Learned estimates of DFT results for possibly hypothetical materials.

| crystal | symmetry | system | theory | remark | result |
|---|---|---|---|---|---|
| Ba2AuIn | P21/m | neutral In vacancy, In-rich conditions | ML-r2SCAN meta-GGA | - | E_f 1.26 eV |
| BaSe | Fm-3m | (110) surface, from the bulk band edges | ML-r²SCAN+rVV10 | - | IP 4.62 eV |
| amorphous As49Zn32Ga13Ag6 oxide | - | - | ML-r²SCAN+rVV10 | a learned potential made the glass | mass density (ρ) 4.90 g/cm3 |
| Bi2InS4 | R-3m | (02-21) surface | ML-DFT (PBEsol) | - | vacuum work function 4.44 eV |
| Ba3Ca3W2N8 | P1 | temperature: 300 | ML-r2SCAN meta-GGA | - | isotopically pure average lattice thermal conductivity at room temperature (r2SCAN, BTE) 1.48 W/(m K) |
| TiAl(101)–α-cristobalite-structured SiO2(001) interface | - | - | ML-r²SCAN+rVV10 | this method failed a lab check | reversible work per unit area to separate the interface into two free surfaces 2.34 J/m2 |
| Cu3Au6In | P21/m | (10-1) surface | ML-r2SCAN meta-GGA | - | vacuum work function 4.75 eV |
| amorphous W36Co47As9Hf8 | - | - | ML-r2SCAN meta-GGA | a learned potential made the glass | formation energy E_f 0.14 eV per atom |
| KSrYSi2O7 | P21/c | Fe interstitial, under the most favorable growth conditions for the defect | ML-r²SCAN with HSE06 band edges | further charges may be stable | defect formation energy at mid-gap 2.84 eV |
| Li4OI2 | I4/mmm | - | ML-r2SCAN meta-GGA | - | ion-clamped dielectric constant (r²SCAN) 3.61 |
| Sc10ZnCo6BC4 | Pm | - | ML-r2SCAN meta-GGA | - | estimated bandgap energy 0.00 eV |
| ReB2/c-BN(001) interface | - | - | ML-r²SCAN with HSE06 band edges | this method failed a lab check | Schottky barrier Φ_n 2.91 eV |
| ScRh3/Ge(100) interface | - | - | ML-r2SCAN meta-GGA | - | interface energy per unit area -0.32 J/m2 |
| V3Ir/N-terminated diamond(100) interface | - | - | ML-r2SCAN meta-GGA | - | interface energy per unit area 2.68 J/m2 |
| amorphous Te63H24N13 (1.956 g/cm3) | - | - | ML-r²SCAN+rVV10 | a learned potential made the glass | Young's modulus 26.1 GPa |
| orthorhombic Y3Ge4(001) on a tetragonal BaWO4(101) substrate | - | - | ML-r²SCAN+rVV10 with HSE06 band edges | this method failed a lab check | Schottky barrier Φ_n 0.86 eV |
| K2GaAlSn4 | Cc | - | ML-r2SCAN meta-GGA | - | electronic dielectric constant 18.6 |
| AlSnSe | R-3m | - | ML-r²SCAN+rVV10 | - | formation enthalpy -0.49 eV per atom |
| PuSb3 | P63/mmc | (11-20) face | ML-r2SCAN meta-GGA | - | surface energy γ 0.44 J/m2 |
| ThCdSbN | P4/nmm | - | ML-r2SCAN meta-GGA | - | ion-clamped dielectric constant (r²SCAN) 12.8 |
| Ca2YScS4 | C2/m | - | ML-PBEsol + spin-orbit coupling | - | resistivity ρ at 300 K 25.3 micro-ohm cm |
| TiSnSi2Se6 | P21/c | - | ML-HSE06 hybrid DFT | - | estimated bandgap energy 1.36 eV |
| Sr3Li10Ca2O10 | P2/m | - | ML-HSE06 hybrid DFT | - | electronic dielectric constant 3.09 |
| CuPd(110)–LaGaO3(010) interface | - | - | ML-r²SCAN+rVV10 | this method failed a lab check | reversible work per unit area to separate the interface into two free surfaces 2.00 J/m2 |
| CsMnF3 | Pnma | - | ML-r2SCAN meta-GGA | - | K_0 50.9 GPa |
| monolayer BiOBr on IrTe2 | - | - | ML-r²SCAN+rVV10 | - | unrelaxed work of separation W_sep 0.23 J/m2 |
| MgTcZn | P4/nmm | - | ML-r2SCAN meta-GGA | - | K_0 97 GPa |
| Si2SbAs3Se14 | Cmc21 | - | ML-r²SCAN and r²SCAN+rVV10 | - | static dielectric constant 9.5 |
| MoSeF2 | C2/c | - | ML-r²SCAN+U+rVV10 | - | formation enthalpy -1.79 eV per atom |
| Ni2VGe | Fm-3m | - | ML-r2SCAN meta-GGA | without LO-TO splitting | highest phonon wavenumber at q = 0 (without LO–TO splitting) 224 cm^-1 |
| La6VFe4Ru8Au2 | R3m | - | ML-r2SCAN meta-GGA | - | shear modulus G 27.2 GPa |
| Cs3BiO3 | P213 | Cl on O's site | ML-DD-RSH-CAM | further charges may be stable | (+1/0) level relative to the valence band maximum 3.65 eV |